# Values estimated by a neural network for materials that may not exist (not first-principles results)

ML-r2SCAN+U gives EuCoO₄ in I4₁md a K_0 of 155 GPa.

ML-HSE06 predicts that chlorine at the oxygen position in BaBi₂O₄ in C2/m (remark: further charges may be stable) has a (+/0) defect level above the top of the valence band of 3.40 eV.

ML-RPBE predicts that the (112) surface of La5Ag2Bi in I4/mcm has an energy of nitrogen adsorption with the revised Perdew–Burke–Ernzerhof (RPBE) functional of -2.56 eV.

ML-r2SCAN predicts that a (001)-oriented surface of TlTe₆Mo₃Os₃Pb in I4/mmm has a surface formation energy of 0.13 J/m^2.